| crystal | space group | case | theory | remark | result |
|---|---|---|---|---|---|
| melt-quenched amorphous 41.8Ta₂O₅-45.4TiO₂-12.8HfO₂ (mol%) | - | - | ML-DFT (r2SCAN) | a learned potential made the glass | static relative permittivity ε_r 22 |
| Lu₃Si₅/BeTe (001) stack | - | - | ML-DFT (r2SCAN) | - | interface energy per unit area 0.1 J/m² |
| Ir₂Si/Ga₂AsSb (001) stack | - | - | ML-DFT (r2SCAN) | - | interface energy per unit area 0.8 J/m² |
| Al₀.₈Ga₀.₂O₁.₅/InGaP₂ gate stack | - | - | ML-r2SCAN with hybrid band edges | a learned potential made the glass; this method failed a lab check | electron injection barrier 1.6 eV |
| Ni₂TiS₄ | P4₃22, tetragonal | - | ML-DFT (r2SCAN) | - | mean κ_lat at 300 K with no phonon–isotope scattering (r2SCAN phonon BTE) 6 W/(m K) |
| Ta(110) on InTaO4(010) (wolframite structure) | - | - | ML-r2SCAN+rVV10 with HSE06 band edges | - | Schottky barrier Φ_n 1.1 eV |
| Li₃In(PO₄)₂ | C2/m, monoclinic | neutral Li vacancy (V_Li), under lithium-rich conditions | ML-DFT (r2SCAN) | - | energy of formation 5.5 eV |
| Sr₂GeSi₄O₁₂ | R3m, rhombohedral | - | ML-DFT (r2SCAN) | - | bulk modulus B_0 143 GPa |
| AlₓGa₁₋ₓAs (x = 0.0625)/InP heterojunction, (001) orientation, at the in-plane lattice constant of AlAs₀.₈₁₂₅Sb₀.₁₈₇₅ | - | - | ML-HSE06+SOC | this method failed a lab check | ΔE_c (second layer relative to the first layer) -0.1 eV |
| YB₁₂/O-terminated diamond (110) stack | - | - | ML-r2SCAN with HSE06 band edges | this method failed a lab check | Schottky barrier Φ_n 2.9 eV |
| B | Fd-3m | Be on B's site | ML-hybrid DFT (HSE06) | further charges may be stable | (0/1-) thermodynamic transition level above the valence band edge 0.5 eV |
| a-SiO₂/a-HfO₂ (oxide layer: 75% Ga + 25% Mo) | - | - | ML-DFT (r2SCAN) | a learned potential made the glass; this method failed a lab check; the HfO2 is largely crystalline | ΔV_T 0.09 V |